crystal	symmetry	theory	bulk modulus [GPa]
pyrochlore cadmium pyrotantalate	-	ML-r2SCAN+rVV10	184
SrZnOTe	P3m1	ML-r2SCAN	51.8
Zn7Ga	I4/mmm	ML-r2SCAN	79
Zr3GaTi	Pm-3m	ML-r2SCAN	101